| formula | symmetry | case | theory | result |
|---|---|---|---|---|
| CaAgZn | Pnma | (101) surface | ML-RPBE | E$_{ads}$(Cl) from RPBE -2.3 eV |
| Zr$_{2}$VN$_{2}$(010) slab | C2/m | - | ML-RPBE | E$_{ads}$(O) from RPBE -2.4 eV |
| RuIr$_{2}$Ag$_{9}$(0001) slab | P6$_{3}$/mmc | - | an ML model of the study of adsorption in HSE06+D4 (starting from r²SCAN's structures) | energy of adsorption of hydrogen from D4-corrected HSE06 -0.2 eV |
| ordered SrIn$_{0.2}$Ga$_{0.8}$(117) slab | P4/mmm | - | an ML model of the study of adsorption in HSE06 (starting from r²SCAN's structures) | E$_{ad}$ of H using HSE06 -0.5 eV |
| Cr$_{2}$GeSb$_{4}$O$_{13}$(010) slab | Cc | - | ML-RPBE | E$_{ads}$(O) from RPBE 1.3 eV |
| CaMgGe2O6 | C2/c | (110) surface | ML-r²SCAN | r²SCAN adsorption energy of NH$_{2}$ 1.1 eV |
| TaPd$_{2}$Ge(110) slab | Fm$\bar{3}$m | - | an ML model of the study of adsorption in HSE06 (starting from r²SCAN's structures) | energy of adsorption of NH$_{3}$ from the Heyd–Scuseria–Ernzerhof (HSE06) functional -1.1 eV |
| AuMg$_{4}$AlS$_{6}$(10$\bar{1}$) slab | C2 | - | an ML model of the study of adsorption in HSE06 (starting from r²SCAN's structures) | energy of adsorption of CO from the Heyd–Scuseria–Ernzerhof (HSE06) functional -0.7 eV |